Machine-learning estimates, not calculations

{"formula": "polar orthorhombic HfO2", "case": "complex of titanium at a hafnium site and interstitial lithium", "xc": "surrogate HSE06", "remark": "shallow levels aren't counted", "ε(0/-1) referenced to the valence band edge [eV]": 4.89}
{"formula": "β-Ga2O3", "case": "Al on Ga's site next to O on Ga's site", "xc": "estimated HSE06", "Fermi-level-dependent binding energy at the conduction band's bottom [eV]": 0.29}
{"formula": "theta-Al2O3", "sg": "C2/m", "case": "C_i-Fe_i pair", "xc": "surrogate HSE06", "remark": "shallow levels aren't counted", "transition level above valence band (-1/-2) [eV]": 5.77}
{"formula": "Y2O3", "sg": "Ia-3", "case": "chlorine migration by the interstitial mechanism, bixbyite, charge -1", "xc": "ML-HSE06", "activation energy for migration [eV]": 1.55}